| Formula | Symmetry | System | Theory | Result |
|---|---|---|---|---|
| Cs5TaAg3SbSeO8 | Pmn2_1 | temperature: 300 | ML-r2SCAN+rVV10 | mean lattice thermal conductivity with one isotope of each element at 300 K by the Boltzmann equation in r2SCAN 0.4 W/(m K) |
| KTlZrS3 | P2_1/m | temperature: 300 | ML-r²SCAN | mean lattice thermal conductivity with one isotope of each element at 300 K by the Boltzmann equation in r2SCAN 0.9 W/(m K) |
| Zn2B2Se2S3 | P-3m1 | T = 300 K | ML-r2SCAN+rVV10 | isotopically pure lattice thermal conductivity 4 W/(m K) |
| MgTi4(PO4)6 | R-3 | at 300 K | ML-r²SCAN | isotopically pure lattice thermal conductivity 2.4 W/(m K) |
| CuSn3HO5 | C2/m | - | ML-r²SCAN | mean lattice thermal conductivity with one isotope of each element at 300 K by the Boltzmann equation in r2SCAN 3.0 W/(m K) |
| KHo2CuSe4 | Cmcm | at 300 K | ML-r2SCAN+rVV10 | isotopically pure lattice thermal conductivity 2.3 W/(m K) |
| MgZrAs2Se6 | Pmc21 | at 300 K | ML-r2SCAN+rVV10 | isotopically pure lattice thermal conductivity 1.2 W/(m K) |
| AgCd2GaTe4 | I-4 | temperature: 300 | ML-r²SCAN | mean lattice thermal conductivity with one isotope of each element at 300 K by the Boltzmann equation in r2SCAN 2.2 W/(m K) |
| Ni2MnTiO6 | R3 | T = 300 K | ML-r2SCAN+U | isotopically pure lattice thermal conductivity 15 W/(m K) |
| GaSbTe3 | R3m | at 300 K | ML-r2SCAN+rVV10 | isotopically pure lattice thermal conductivity 1.1 W/(m K) |
| ordered Mg0.25Hg0.75S | I-42m | temperature: 300 | ML-r²SCAN | mean lattice thermal conductivity with one isotope of each element at 300 K by the Boltzmann equation in r2SCAN 0.6 W/(m K) |
| Sr2DyPdRuSO9 | C2/m | T = 300 K | ML-r²SCAN | isotopically pure lattice thermal conductivity 3 W/(m K) |